{"formula": "SnO(S₂O₇)(SO₄)", "sg": "P4̄m2, No. 115", "xc": "ML-r2SCAN+rVV10", "mass-specific isochoric heat capacity at 298 K [kJ/(kg K)]": 0.619}
{"formula": "EuZnIn3Fe3Ag4F24", "sg": "P-1", "xc": "ML-r2SCAN+U", "first-moment Debye temperature [K]": 431}
{"formula": "SrTiTeO₆", "sg": "P312, No. 149", "xc": "ML-r2SCAN", "energy offset between the first and second valence bands [eV]": 0.008}
{"formula": "In11Mo3Rh2F30", "sg": "Fmmm", "xc": "ML-HSE06", "electronic polarizability [Å³ per formula unit]": 71}
{"formula": "Y₆SiTe₃S₂", "sg": "C2/m, No. 12", "xc": "ML-r2SCAN+rVV10", "root-mean-square Fermi velocity [×10⁵ m/s]": 5.41}
{"formula": "chalcopyrite ZnSiSb₂", "xc": "ML-r2SCAN+rVV10 and r2SCAN", "h⁺ polaron binding energy [meV]": 0.81}
{"formula": "CeNd2As3O12", "sg": "P-1", "xc": "ML-r2SCAN", "zero-point energy correction [meV atom⁻¹]": 70.2}
{"formula": "C₁₅H₁₁Cl₂NOS", "sg": "P1̄, No. 2", "xc": "ML-r2SCAN+rVV10", "net spin moment [Bohr magnetons per atom]": 0.001}
{"formula": "AsAl₅", "sg": "I4/mcm, No. 140", "xc": "ML-r2SCAN", "product of bulk resistivity and mean free path (ρ0λ) along the optimal axis [×10⁻¹⁶ Ω m²]": 8.9}
{"formula": "LiLuS2", "sg": "R-3m", "xc": "ML-r2SCAN", "IR intensity of the most intense mode [km/mol]": 1410}
{"formula": "Ba₂Pt₄NiIn₃", "sg": "P4̄m2, No. 115", "xc": "ML-r2SCAN", "reflectance (λ = 450 nm) [%]": 46.3}
{"formula": "Al₃CuZn₂", "sg": "P4/mmm, No. 123", "xc": "ML-r2SCAN", "ε″ (interband, 1 eV)": 57}